# Machine-learning estimates for real and hypothetical materials (not simulated directly)

intermetallic Zr2BaOs (space group Fm-3m, no. 225) | ML-r2SCAN | shear modulus 23 GPa
Hf5Ge3 on N-terminated diamond(001) | ML-r2SCAN | interfacial energy γ 1.9 J m-2
cesium ruthenium germanide CsRu4Ge3 (space group P4/mmm, no. 123), (105) slab | ML-r2SCAN | ΔE_S* (r2SCAN) -2.1 eV
Ni7AgMg2 (space group I4/mmm) | ML-r2SCAN | plasma energy ħω_p 4.3 eV
amorphous ZrO2-TiO2-Ta2O5 (molar ratio 49.7:39.8:10.5) | ML-r2SCAN+rVV10 (remark: a learned potential made the glass) | density 5.6 g/cm^3
NbON (space group P21/c), (001) surface | ML-r2SCAN+rVV10 | surface energy per unit area 1.7 J m-2
interface of In0.1875Al0.5Ga0.3125Sb with GaAs0.25Sb0.75, (001) orientation, at the in-plane lattice constant of In0.9375Al0.0625As | ML-HSE06+SOC (remark: this method failed a lab check) | ΔEc (GaAs0.25Sb0.75 relative to In0.1875Al0.5Ga0.3125Sb) -0.6 eV
P63/mmc YSF(10-10) covered by P42/nmc ZrO2(001) | ML-r2SCAN+rVV10 with HSE06 band edges | ΔEv (ZrO2 relative to YSF) -2.0 eV
Y2Mo3O12 (space group Pba2), interstitial H | ML-r2SCAN with HSE06 band edges (remark: further charges may be stable) | donor level (0/+) above Ev 4.0 eV
a-AlLuO3 gate dielectric on monolayer WSe2 | ML-r2SCAN with hybrid band edges (remark: a learned potential made the glass; this method failed a lab check) | ΔEc (AlLuO3 relative to WSe2) 2.0 eV
Sr2Ge2Se5 (space group P21/c, no. 14), point defect P_{Se}, in the growth that favours it most | ML-r2SCAN+rVV10 with HSE06 band edges (remark: further charges may be stable) | defect formation energy with EF halfway between the VBM and CBM 1.0 eV
crystalline Ru3Zr electrode on a-HfO2, interfacial oxygen 7 nm⁻² | ML-r2SCAN (remark: a learned potential made the glass; this method failed a lab check) | effective workfunction Φ_eff 4.6 eV
amorphous Co30Fe39B22Ta9 | ML-r2SCAN (remark: a learned potential made the glass; the modulus is about 15% above a fully relaxed glass's) | Young's modulus of elasticity 186 GPa
copper, single tin impurity atom | ML-r2SCAN | solution energy relative to the elemental solute 0.5 eV
scandium(III) sulfide (space group Fddd, no. 70), point defect Pt_{Sc} | an ML model of the study of a defect (r2SCAN, against HSE06's band edges) (remark: further charges may be stable) | mid-gap defect formation energy in the most favourable chemical-potential limit 1.2 eV
scandium aluminum tungsten nitride Sc8Al4WN14 (space group Ibca, no. 73), (101) slab | ML-r2SCAN | ionization potential 4.2 eV